Estimates, from a fitted model

# ML-estimated band gap [electronvolts]; ML-estimated melting point [K]
Dy0.9Er0.1In3S6: 1.23 1339
CaInIO2: 3.39 1558
Ba(AlS2)2: 5.01 1621
monoclinic KTb0.05Eu0.95GeO4 (P2_1): 3.21 1599
AgAl(SeO3)2: 4.42 932
monoclinic Sn(Mg2S3)2 (Cc): 2.89 1419
BaTbAgSe3: 2.06 1524
Zn1.25Cu1.6Sn0.9506Ge0.0294Se4: 1.08 1126
LaSe0.26S1.74: 2.16 1710
CsN0.05As0.95Se2: 1.66 729
B6H5SeCl3: 4.38 417
Ni6Er2Ti4O17: 2.45 1938
Sr2.25Co0.75Bi1.06N0.97O0.05: 0.31 1318
Ag2Ge2S5: 2.62 897
R-3m Rb0.94Tl0.06YS2: 3.73 1796
KCu2N2F9: 3.27 539
rhombohedral RbSn0.85Ge0.15Cl3 (R3m): 3.02 551
Mg0.27Zn0.8Ga1.94O4: 4.57 1908
YbPrS3: 1.74 1829
BaMgSbCl: 1.63 1323
rhombohedral Sc2HgS4 (R-3m): 1.70 1625
Cu0.4Ag0.1GePb1.75S4: 1.59 1022
Ba2Ag0.98O0.02Si3: 0.17 1440
LiTa3(SbO3)4: 3.41 1392
NaYbTa2S6: 0.76 1535
Cs2PtI5Br: 1.29 754
CuInS1.35Se0.65: 1.29 1269
Gd0.75La0.25CoO2.968: 1.34 1941
NaAgMoS4: 1.87 839
Ca3.49Lu0.51Bi3: 0.31 1595
NdAuOSe: 1.90 1574
Sb1.99As0.01O3: 3.38 907